Estimates from a network trained on simulations.

* K3TlHg4Se4 (potassium thallium mercury selenide) (P2_1/c): ML-r2SCAN, quasi-harmonic to first order mean linear thermal expansion at 300 K by r2SCAN 27.4 10⁻⁶/K
* Al35Sb9MoAs9P18 (P2_1): ML-r²SCAN mean linear thermal expansion at 300 K 4.5 ppm/K
* Mg30NiFeO32 (magnesium nickel iron oxide) (P4/mmm): ML-r2SCAN+U mean linear thermal expansion at 300 K 9.7 ppm/K
* YAgO2 (yttrium silver oxide) (P2_1/c): ML-r2SCAN, quasi-harmonic to first order mean linear thermal expansion at 300 K by r2SCAN 6.8 10⁻⁶/K
* LaGaAs2 (lanthanum gallium arsenide) (Pnma): ML-r2SCAN, quasi-harmonic to first order mean linear thermal expansion at 300 K by r2SCAN 12.9 10⁻⁶/K
* Mg-Nb-Ir-Pt compound MgNbIrPt (F-43m): ML-r2SCAN, quasi-harmonic to first order mean linear thermal expansion at 300 K by r2SCAN 9.7 10⁻⁶/K
* Mg5CrS6 (C2/m): ML-r2SCAN+rVV10 mean linear thermal expansion at 300 K 14.0 ppm/K
* Mg2Ni4SnSb (magnesium nickel tin antimonide) (P4/mmm): ML-r2SCAN, quasi-harmonic to first order mean linear thermal expansion at 300 K by r2SCAN 18.3 10⁻⁶/K